Estimates from a network trained on simulations for real and hypothetical materials (not simulated directly):

Q: What does ML-r2SCAN give for Al7VCo24Si40 in No. 87?
A: The minimum plasma frequency is 1.67 eV.

Task: estimate the ML-r2SCAN result for Sr2Si5N8 in No. 9.
Answer: electron Fröhlich coupling constant 1.97

Q: What does ML-r2SCAN give for Ba3Zn5 in No. 4?
A: The imaginary dielectric function ε_2 (interband only) at 3 eV is 8.2.

Q: What does ML-r2SCAN+rVV10 with HSE06 band edges give for W on Nb's site in Nb8Te15S5 in C2/m (remark: further charges may be stable)?
A: The trap depth E_c − E_t (1+/0) is 0.07 eV.

Q: What does ML-r2SCAN+rVV10 give for Fr2SnAs2 in No. 3?
A: The c-axis hole mass m_h,c is 1.14 m_0.

Q: What does ML-HSE06 give for Mg16Cr7N24S in No. 6?
A: The max. atomic moment is 1.16 μ_B.

Task: estimate the ML-r2SCAN+U result for Sr2GeO4 in No. 139.
Answer: largest phonon band gap 6 cm^-1

Task: estimate the ML-r2SCAN shifted to the HSE06 gap + SOC result for Bi2ScS4H in No. 12.
Answer: direct absorption edge (α = 1 μm⁻¹) 2.00 eV